Estimated by a model fitted to DFT

With estimated r²SCAN+rVV10, we obtain for C2/m TaSb2(001) on F-43m HoNiSb(110) (remark: this method failed a lab check: work of separation) a work of separation W_sep of 2.24 J/m^2.

With estimated r²SCAN+rVV10, we obtain for Fm-3m Al(111) on I4/mmm TiGa3(101) a work of separation W_sep of 2.41 J/m^2.

Calculations on FePd(101) grown on Ti2AlN(0001) with estimated r²SCAN+rVV10 yield a work of separation W_sep of 4.83 J/m^2.

With estimated r²SCAN+rVV10, we obtain for In2O3(11−20) (corundum type) with a TiN(001) overlayer (remark: this method failed a lab check: a work of adhesion's change between two substrates) a work of separation W_sep of 1.92 J/m^2.